Machine-learning estimates, not calculations

Calculations on trigonal BaMg$_{2}$Sb$_{2}$(0001) with a cubic iridium(111) overlayer with ML-r²SCAN+rVV10 (remark: this method failed a lab check: work of separation) yield a work of separation per unit area of 2.32 J m⁻².

Calculations on orthorhombic strontium hydride (011) with a hexagonal Ti$_{2}$AlC(0001) overlayer with ML-r²SCAN+rVV10 (remark: this method failed a lab check: work of separation) yield a work of separation per unit area of 1.97 J m⁻².

Calculations on tetragonal BaAu$_{2}$O$_{4}$(110) with a hexagonal iron monostannide (10$\bar{1}$0) overlayer with ML-r²SCAN+rVV10 (remark: this method failed a lab check: work of separation) yield a work of separation per unit area of 2.59 J m⁻².

Calculations on P63/mmc Zn(0001) on P6/mmm SrAg5(0001) with ML-r²SCAN+rVV10 yield a work of separation per unit area of 1.66 J m⁻².

With ML-r²SCAN+rVV10, we obtain for cubic cesium fluoride (110) with a hexagonal tantalum disilicide (0001) overlayer (remark: this method failed a lab check: work of separation) a work of separation per unit area of 0.9 J m⁻².

Calculations on tetragonal zirconium monosulfide (001) with a Cu3Au-type NbIr$_{3}$(110) overlayer with ML-r²SCAN+rVV10 yield a work of separation per unit area of 2.61 J m⁻².

Calculations on tetragonal silver indium selenide (101) with a Cu3Au-type NbIr$_{3}$(110) overlayer with ML-r²SCAN+rVV10 (remark: this method failed a lab check: work of separation) yield a work of separation per unit area of 2.53 J m⁻².

With ML-r²SCAN+rVV10, we obtain for Pnma TiSi(110) on Fm-3m LaMg3(100) a work of separation per unit area of 2.2 J m⁻².

Calculations on I4122 CdAs2(110) on P42/m La2Pd2O5(110) with ML-r²SCAN+rVV10 yield a work of separation per unit area of 0.99 J m⁻².

With ML-r²SCAN+rVV10, we obtain for Rh(001) on Ta-ended Ta2N(0001) (ε-Fe2N structure) (remark: this method has passed no lab check, and failed one on pairs that react) an interface separation energy of 7.03 J m⁻².

Calculations on orthorhombic dinickel silicide (101) with a hexagonal molybdenum phosphide (0001) overlayer with ML-r²SCAN+rVV10 yield a work of separation per unit area of 4.85 J m⁻².

With ML-r²SCAN+rVV10, we obtain for tetragonal lanthanum oxytelluride (102) with an orthorhombic Ru$_{2}$Si(001) overlayer (remark: this method failed a lab check: work of separation) a work of separation per unit area of 1.2 J m⁻².

Calculations on cubic magnesium aluminate (100) with a tetragonal zinc tin arsenide (100) overlayer with ML-r²SCAN+rVV10 yield a work of separation per unit area of 1.48 J m⁻².

With ML-r²SCAN+rVV10, we obtain for hexagonal manganese arsenide (10$\bar{1}$1) with a hexagonal zirconium(10$\bar{1}$1) overlayer a work of separation per unit area of 3.54 J m⁻².

Calculations on L12 trinickel silicide (100) with an orthorhombic BaAg$_{2}$(011) overlayer with ML-r²SCAN+rVV10 yield a work of separation per unit area of 2.39 J m⁻².

With ML-r²SCAN+rVV10, we obtain for P63/mmc SrCuAs(10-10) on P63/mmc GaS(0001) a work of separation per unit area of 0.43 J m⁻².

Calculations on Im-3m Fe(110) on I4/mcm Ta2Ni(211) with ML-r²SCAN+rVV10 yield a work of separation per unit area of 4.99 J m⁻².

With ML-r²SCAN+rVV10, we obtain for body-centered cubic molybdenum(110) with a hexagonal PtSn(10$\bar{1}$1) overlayer a work of separation per unit area of 3.52 J m⁻².

With ML-r²SCAN+rVV10, we obtain for La(001) on Nb-ended NbB2(0001) (aluminium diboride structure) (remark: this method has passed no lab check, and failed one on pairs that react) an interface separation energy of 2.93 J m⁻².

Calculations on tetragonal bismuth oxyiodide (001) with a L12-ordered CuAu$_{3}$(111) overlayer with ML-r²SCAN+rVV10 (remark: this method failed a lab check: work of separation) yield a work of separation per unit area of 0.44 J m⁻².

With ML-r²SCAN+rVV10, we obtain for Fddd TiSi2(001) on R-3m KTbS2(0001) (remark: this method failed a lab check: work of separation) a work of separation per unit area of 0.3 J m⁻².

Calculations on Fm-3m Co(110) on Fm-3m Pt(110) with ML-r²SCAN+rVV10 yield a work of separation per unit area of 4.41 J m⁻².

Calculations on rhombohedral indium borate (10$\bar{1}$4) with an orthorhombic SrSi$_{6}$N$_{8}$(010) overlayer with ML-r²SCAN+rVV10 yield a work of separation per unit area of 2.45 J m⁻².

With ML-r²SCAN+rVV10, we obtain for monoclinic lanthanum oxyorthosilicate (100) with a rhombohedral Ca$_{2}$AsI(0001) overlayer a work of separation per unit area of 0.25 J m⁻².